Task: estimate the ML-r2SCAN result for Mg₃PtAu (Fmmm).
Answer: absorption of a small sphere in water (400 to 700 nm) 21.4 μm²/μm³

Q: What does ML-r2SCAN give for Y₂Au₂Ga₃ (Cmcm)?
A: The absorption of a small sphere in water (400 to 700 nm) is 15.6 μm²/μm³.

Q: What does ML-r2SCAN give for ErAl3Zn2Co9Si6 (P2/m)?
A: The absorption of a small sphere in water (400 to 700 nm) is 15.9 μm²/μm³.

Task: estimate the ML-r2SCAN result for LaCuBC (P4/nmm).
Answer: absorption of a small sphere in water (400 to 700 nm) 20.0 μm²/μm³

Task: estimate the ML-r2SCAN result for Ca₂Ni₃SnAs₄ (P-4m2).
Answer: absorption of a small sphere in water (400 to 700 nm) 16.1 μm²/μm³

Task: estimate the ML-r2SCAN result for LaPtNb₆ (P4/mmm).
Answer: absorption of a small sphere in water (400 to 700 nm) 12.0 μm²/μm³

Task: estimate the ML-r2SCAN result for Ni21InZr20 (Pm-3m).
Answer: absorption of a small sphere in water (400 to 700 nm) 13.8 μm²/μm³

Q: What does ML-r2SCAN give for BaNiIr₂ (R-3m)?
A: The absorption of a small sphere in water (400 to 700 nm) is 15.4 μm²/μm³.

Task: estimate the ML-r2SCAN result for LaIrPdGa₂ (P4/nmm).
Answer: absorption of a small sphere in water (400 to 700 nm) 19.4 μm²/μm³

Q: What does ML-r2SCAN give for Mg₂MnRuN₄ (I-4m2)?
A: The absorption of a small sphere in water (400 to 700 nm) is 15.9 μm²/μm³.

Task: estimate the ML-r2SCAN result for RhIr8 (I4/mmm).
Answer: absorption of a small sphere in water (400 to 700 nm) 6.85 μm²/μm³

Task: estimate the ML-r2SCAN result for YRu2In5 (P4/m).
Answer: absorption of a small sphere in water (400 to 700 nm) 12.0 μm²/μm³

Q: What does ML-r2SCAN give for ScFeCu₃SnAu₄ (P4/mmm)?
A: The absorption of a small sphere in water (400 to 700 nm) is 16.5 μm²/μm³.

Task: estimate the ML-r²SCAN+rVV10 result for CaN (C2/m).
Answer: absorption of a small sphere in water (400 to 700 nm) 28.7 μm²/μm³

Q: What does ML-r2SCAN give for Ba₃CuAg (C2/m)?
A: The absorption of a small sphere in water (400 to 700 nm) is 40.2 μm²/μm³.

Q: What does ML-r2SCAN give for HfRhGaAl (Cm)?
A: The absorption of a small sphere in water (400 to 700 nm) is 14.3 μm²/μm³.

Q: What does ML-r2SCAN give for Ti3Zn2In (Cmmm)?
A: The absorption of a small sphere in water (400 to 700 nm) is 15.7 μm²/μm³.

Q: What does ML-r2SCAN give for ZrHfSi (I4/mmm)?
A: The absorption of a small sphere in water (400 to 700 nm) is 15.3 μm²/μm³.

Task: estimate the ML-r2SCAN result for Y₉In₂Ga₄Fe₁₄Ni₇ (P3m1).
Answer: absorption of a small sphere in water (400 to 700 nm) 16.4 μm²/μm³

Q: What does ML-r2SCAN give for Ni₆C₂OS₃ (C2/m)?
A: The absorption of a small sphere in water (400 to 700 nm) is 20.1 μm²/μm³.

Task: estimate the ML-r2SCAN result for MgAu2Zn (I-4m2).
Answer: absorption of a small sphere in water (400 to 700 nm) 12.9 μm²/μm³

Task: estimate the ML-r2SCAN result for YBaIr₂B (P4/mmm).
Answer: absorption of a small sphere in water (400 to 700 nm) 13.8 μm²/μm³

Q: What does ML-r2SCAN give for Pt₂SiAs (Fddd)?
A: The absorption of a small sphere in water (400 to 700 nm) is 14.2 μm²/μm³.

Task: estimate the ML-r2SCAN result for BaLaAg₃ (Cmcm).
Answer: absorption of a small sphere in water (400 to 700 nm) 35.4 μm²/μm³

Q: What does ML-r2SCAN give for ZrNiAl₆ (P4/mmm)?
A: The absorption of a small sphere in water (400 to 700 nm) is 10.7 μm²/μm³.

Q: What does ML-r2SCAN give for Zr2AuRh (P21/m)?
A: The absorption of a small sphere in water (400 to 700 nm) is 14.4 μm²/μm³.

Task: estimate the ML-r2SCAN result for HfTi₃Si₄ (P3m1).
Answer: absorption of a small sphere in water (400 to 700 nm) 14.0 μm²/μm³

Task: estimate the ML-r2SCAN result for Sc₄Mg₃Al (R-3m).
Answer: absorption of a small sphere in water (400 to 700 nm) 20.8 μm²/μm³

Q: What does ML-r2SCAN give for ZnSc₈N₄ (I4/m)?
A: The absorption of a small sphere in water (400 to 700 nm) is 20.5 μm²/μm³.

Task: estimate the ML-r2SCAN result for FeRuPdAl (F-43m).
Answer: absorption of a small sphere in water (400 to 700 nm) 11.2 μm²/μm³

Q: What does ML-r²SCAN+rVV10 give for Ba₂MgAg₃P₄ (P-4m2)?
A: The absorption of a small sphere in water (400 to 700 nm) is 10.6 μm²/μm³.

Task: estimate the ML-r2SCAN result for Y₅Ga₃NiPt₃ (I4/mmm).
Answer: absorption of a small sphere in water (400 to 700 nm) 18.8 μm²/μm³